Estimates, from a fitted model

For each compound: ML-estimated electronic dielectric constant; ML-estimated modulus of rigidity [GPa]; ML-estimated linear thermal expansion coefficient [10⁻⁶/K]
RbCo$_{0.95}$Cu$_{0.05}$F$_3$: 2.2 36.0 16.2
SmP0.97Nb0.03S: 10 50 11.3
Sc$_{1.94}$Y$_{0.06}$Te$_3$: 12 26.9 14.5
cubic HgTl$_2$O$_4$ (Fd$\bar{3}$m, cubic): 6.4 26.5 8.1
Ag$_4$Re$_2$Na$_3$Cl$_{15}$: 3.4 7.0 27.9
CoTlF$_3$: 3.1 35.0 16.2
NaTeI$_5$: 6.0 5.6 35.9
Co$_7$V$_6$Al$_2$Sr$_3$O$_{28}$: 4.0 46.2 9.7
Pb$_{0.37}$Ge$_{0.63}$Se: 14 15.8 13.6
Nb$_3$NdO$_9$: 5.3 71 7.8
Pr6Zr2Si3Te7O12: 6.0 30.8 11.3
Fe3C10BrO9: 3.2 13.1 13.0
In1.9Ti0.1O3: 4.1 63 9.2
Ta$_4$Er$_3$Pr$_3$O$_{19}$: 4.4 74 8.4
Zn$_{0.92}$Mg$_{0.08}$Te: 7.1 21.9 8.1
HoCl2.25I0.75: 3.3 9.1 20.5